Q: What does ML-r²SCAN give for Hf$_{2}$CoGe$_{2}$ (20$\bar{1}$) (C2/m, monoclinic)?
A: The adsorption energy of CO by r2SCAN is -1.90 eV.

Task: estimate the ML-RPBE result for the (111) surface of VMoB2 (Amm2).
Answer: adsorption energy of CO by RPBE -1.38 eV

Q: What does ML-r²SCAN give for Fe$_{6}$Si$_{3}$Pt$_{4}$ (211) (Fm$\bar{3}$m, cubic)?
A: The adsorption energy of N by r2SCAN is -0.61 eV.

Task: estimate the ML model of the study of adsorption in HSE06 (starting from r2SCAN+rVV10's structures) result for the (11-20) surface of Fr4PbCl6 (R-3c).
Answer: adsorption energy of CO by HSE06 -0.06 eV

Task: estimate the ML model of the study of adsorption in HSE06+D4 (starting from r2SCAN's structures) result for the (20-1) surface of Sc8As3Se4 (C2/m).
Answer: adsorption energy of O by HSE06+D4 -2.40 eV

Task: estimate the ML-RPBE result for Zn$_{2}$Fe$_{3}$CrO$_{8}$ (10$\bar{1}$4) (R$\bar{3}$m, rhombohedral).
Answer: adsorption energy of CH3 by RPBE 0.21 eV

Q: What does ML-RPBE give for Rh$_{4}$GaGeCu$_{2}$ (011) (Pm, monoclinic)?
A: The adsorption energy of N by RPBE is 0.54 eV.

Task: estimate the ML-RPBE result for the (111) surface of Ir3TaSi2 (Fmm2).
Answer: adsorption energy of H2O by RPBE -0.72 eV